Estimated by a model fitted to DFT

[ML-r2SCAN+rVV10] cubic ruthenium aluminide (100)/tetragonal zirconium silicon selenide (001) stack: work of separation = 2.3 J/m2
[ML-r2SCAN+rVV10] monoclinic Sr2Ru3O10(100)/cubic HfIr3(111) stack: work of separation = 2.3 J/m2
[ML-r2SCAN+rVV10] Pm-3n Nb3Ge(100) on I4/m Ti5Te4(110): work of separation = 1.8 J/m2
[ML-r2SCAN+rVV10] P63/mmc Tb(10-10) on R-3m Ti5Al2C3(0001): work of separation = 2.8 J/m2
[ML-r2SCAN+rVV10] aluminum(111) on a Ca-terminated calcium titanate (010) (orthorhombic perovskite structure) substrate (remark: this method failed a lab check: a work of adhesion's change between two substrates): work of separation = 1.1 J/m2
[ML-r2SCAN+rVV10] trigonal Zr5Te6(10-10)/orthorhombic copper zinc silicon sulfide (010) stack (remark: this method failed a lab check: work of separation): work of separation = 0.4 J/m2
[ML-r2SCAN+rVV10] trigonal hafnium ditelluride (0001)/rhombohedral cesium dichloroiodide (10-11) stack (remark: this method failed a lab check: work of separation): work of separation = 0.2 J/m2
[ML-r2SCAN+rVV10] tetragonal pentatantalum trisilicide (110)/cubic iridium triarsenide (110) stack (remark: this method failed a lab check: work of separation): work of separation = 3.8 J/m2
[ML-r2SCAN+rVV10] tetragonal pentatungsten trisilicide (110)/cubic ScNi2(111) stack: work of separation = 4.6 J/m2
[ML-r2SCAN+rVV10] hexagonal magnesium(0001)/hexagonal osmium(10-11) stack: work of separation = 3.5 J/m2
[ML-r2SCAN+rVV10] orthorhombic chromium monoboride (010)/cubic beryllium selenide (110) stack (remark: this method failed a lab check: work of separation): work of separation = 1.8 J/m2
[ML-r2SCAN+rVV10] R-3m LaCuO2(01-12) on Pna21 ZnCl2(110): work of separation = 0.7 J/m2
[ML-r2SCAN+rVV10] cubic AuZn(111)/cubic niobium(110) stack: work of separation = 3.4 J/m2
[ML-r2SCAN+rVV10] hexagonal erbium(10-10)/cubic LaZn(111) stack: work of separation = 2.2 J/m2
[ML-r2SCAN+rVV10] orthorhombic AuSn4(010)/tetragonal neodymium oxychloride (001) stack (remark: this method failed a lab check: work of separation): work of separation = 0.2 J/m2
[ML-r2SCAN+rVV10] orthorhombic Cu3Sn(021)/hexagonal Zr5Al3C(10-10) stack: work of separation = 2.8 J/m2